{"compound": "RhFe6", "space_group": "R-3m", "method": "ML-r2SCAN", "maximum Drude plasma frequency [eV]": 5.62}
{"compound": "Y2FeCoC", "space_group": "P4/mmm", "method": "ML-r2SCAN", "maximum Drude plasma frequency [eV]": 2.42}
{"compound": "Nb7CoMo6Ru2", "space_group": "P4mm", "method": "ML-r2SCAN", "maximum Drude plasma frequency [eV]": 5.09}
{"compound": "La3FeAl3Ge2", "space_group": "P-62m", "method": "ML-r2SCAN", "maximum Drude plasma frequency [eV]": 1.11}
{"compound": "La4RuSn2", "space_group": "#12", "method": "ML-r2SCAN", "maximum Drude plasma frequency [eV]": 2.73}
{"compound": "BaPd5Ga2", "space_group": "Immm", "method": "ML-r2SCAN", "maximum Drude plasma frequency [eV]": 4.68}
{"compound": "Mg3Ta2FeCu4", "space_group": "#11", "method": "ML-r2SCAN", "maximum Drude plasma frequency [eV]": 3.77}
{"compound": "Fe4Pd4Pt", "space_group": "#139", "method": "ML-r2SCAN", "maximum Drude plasma frequency [eV]": 5.76}
{"compound": "Sr2PdAgSb2", "space_group": "#187", "method": "ML-r2SCAN+rVV10", "maximum Drude plasma frequency [eV]": 4.25}
{"compound": "Mg2BiRh3", "space_group": "#123", "method": "ML-r2SCAN", "maximum Drude plasma frequency [eV]": 4.31}
{"compound": "Ca2MgMn3Ge4", "space_group": "#115", "method": "ML-r2SCAN", "maximum Drude plasma frequency [eV]": 2.48}
{"compound": "Sr3Pt2Al2", "space_group": "#12", "method": "ML-r2SCAN", "maximum Drude plasma frequency [eV]": 4.16}
{"compound": "O2Zn2Ga3", "space_group": "#12", "method": "ML-r2SCAN", "maximum Drude plasma frequency [eV]": 6.53}
{"compound": "BaSrAgSn", "space_group": "Amm2", "method": "ML-r2SCAN", "maximum Drude plasma frequency [eV]": 3.00}
{"compound": "YZrRe3Os", "space_group": "R3m", "method": "ML-r2SCAN", "maximum Drude plasma frequency [eV]": 3.63}
{"compound": "CaLaAu10", "space_group": "Pmmm", "method": "ML-r2SCAN", "maximum Drude plasma frequency [eV]": 6.31}